Estimates for ideal, clean interfaces

We ran ML-predicted r2SCAN+rVV10 on cubic YPd$_3$(100) with a hexagonal AuSn(10$\bar{1}$1) overlayer and found that its work of separation is 2.79 J m⁻².

When hexagonal MoSe$_2$(0001) with a tetragonal MoSi$_2$(001) overlayer is calculated with ML-predicted r2SCAN+rVV10 (remark: this method failed a lab check: work of separation), the work of separation is 0.55 J m⁻².

We ran ML-predicted r2SCAN+rVV10 on rhombohedral LaAlO$_3$(11$\bar{2}$0) with an orthorhombic CaTiO$_3$(001) overlayer and found that its work of separation is 3.41 J m⁻².

We ran ML-predicted r2SCAN+rVV10 on cubic Cu$_3$TaSe$_4$(100) with a cubic SrTl(100) overlayer (remark: this method failed a lab check: work of separation) and found that its work of separation is 1.62 J m⁻².

We ran ML-predicted r2SCAN+rVV10 on hexagonal WC(10$\bar{1}$1) with a hexagonal Cr$_2$AlC(0001) overlayer and found that its work of separation is 5.26 J m⁻².

We ran ML-predicted r2SCAN+rVV10 on Pm-3m YbIn(110) on Cmcm ZrSi(111) and found that its work of separation is 1.96 J m⁻².

When orthorhombic KO(111) with a fcc Pb(111) overlayer is calculated with ML-predicted r2SCAN+rVV10 (remark: this method failed a lab check: work of separation), the work of separation is 0.32 J m⁻².

When tetragonal Sr$_4$As$_2$O(110) with an α-Mg$_3$Sb$_2$(10$\bar{1}$1) overlayer is calculated with ML-predicted r2SCAN+rVV10, the work of separation is 1.07 J m⁻².

When tetragonal MnAl(001) with a hexagonal Nb$_3$Se$_4$(10$\bar{1}$0) overlayer is calculated with ML-predicted r2SCAN+rVV10, the work of separation is 1.79 J m⁻².

We ran ML-predicted r2SCAN+rVV10 on pyrite-type PdAs$_2$(111) with a cubic AcH$_2$(111) overlayer and found that its work of separation is 2.7 J m⁻².

We ran ML-predicted r2SCAN+rVV10 on YPO$_4$(100) (zircon structure) with a Fe(110) overlayer (remark: this method failed a lab check: a work of adhesion's change between two substrates) and found that its work of separation is 1 J m⁻².

We ran ML-predicted r2SCAN+rVV10 on tetragonal Ga$_2$AsP(100) [zincblende (110)] with a cubic YPt$_3$(111) overlayer (remark: this method failed a lab check: work of separation) and found that its work of separation is 1.98 J m⁻².